Estimates for ideal, clean interfaces

## TiIr₃(100)/Ca₃Ti₂O₇(100) junction
estimated r2SCAN+rVV10 results
remark: this method failed a lab check: work of separation
W_sep: 2.28 J/m²

## MgWO₄(010)/SrCaGe(100) junction
estimated r2SCAN+rVV10 results
W_sep: 0.89 J/m²

## CrB₄(001)/Lu(0001) junction
estimated r2SCAN+rVV10 results
W_sep: 4.1 J/m²

## LaRh(001)/Nb(110) junction
estimated r2SCAN+rVV10 results
W_sep: 2.92 J/m²

## GeSb₂Te₄(0001)/CsAuCl₃(112) junction
estimated r2SCAN+rVV10 results
W_sep: 0.19 J/m²

## Fm-3m PtSn2(110) on P-3m1 HfSe2(0001)
estimated r2SCAN+rVV10 results
remark: this method failed a lab check: work of separation
W_sep: 0.37 J/m²

## C2 Ni5Ge3(100) on Fm-3m Co(110)
estimated r2SCAN+rVV10 results
W_sep: 3.93 J/m²

## Im-3m Nb(111) on P3121 IrGe4(0001)
estimated r2SCAN+rVV10 results
W_sep: 4.2 J/m²

## Fm-3m Ar(100) on Pnma BaBr2(100)
estimated r2SCAN+rVV10 results
W_sep: 0.12 J/m²

## HfSi₂(010)/LiPb(011̄2) junction
estimated r2SCAN+rVV10 results
W_sep: 1.8 J/m²

## ScS(100)/HfGe₂(010) junction
estimated r2SCAN+rVV10 results
W_sep: 2.49 J/m²

## Co₂FeAl(100)/SrMg₂Sb₂(0001) junction
estimated r2SCAN+rVV10 results
remark: this method failed a lab check: work of separation
W_sep: 2.1 J/m²

## Nb₂Se₃(101̄)/RuAl(100) junction
estimated r2SCAN+rVV10 results
W_sep: 2.57 J/m²

## hexagonal NbN(101̄1)/ScSi(010) junction
estimated r2SCAN+rVV10 results
W_sep: 2.58 J/m²

## LuMg(111)/Nb₅N₆(0001) junction
estimated r2SCAN+rVV10 results
W_sep: 3.98 J/m²

## InTe(111)/triclinic HfZrO₄(001) [baddeleyite (001)] junction
estimated r2SCAN+rVV10 results
remark: this method failed a lab check: work of separation
W_sep: 0.64 J/m²

## Hf₃Ge₂(100)/Mo₅Si₃(110) junction
estimated r2SCAN+rVV10 results
W_sep: 3.97 J/m²

## P42/mnm V8N(100) on Pna21 LiB3O5(100)
estimated r2SCAN+rVV10 results
remark: this method failed a lab check: work of separation
W_sep: 1.71 J/m²

## In(101)/V₃Ge(111) junction
estimated r2SCAN+rVV10 results
W_sep: 2.79 J/m²

## ZnGa₂S₄(100)/MnS(100) junction
estimated r2SCAN+rVV10 results
W_sep: 0.34 J/m²

## PtP₂(110)/LaScO₃(001) junction
estimated r2SCAN+rVV10 results
W_sep: 1.45 J/m²

## Be(0001)/hexagonal Co(0001) junction
estimated r2SCAN+rVV10 results
W_sep: 4.54 J/m²

## ErMg(110)/ZrSi₂(010) junction
estimated r2SCAN+rVV10 results
W_sep: 3.17 J/m²

## Fd-3m YNi2(110) on I-42m NiSi3P4(102)
estimated r2SCAN+rVV10 results
remark: this method failed a lab check: work of separation
W_sep: 3.3 J/m²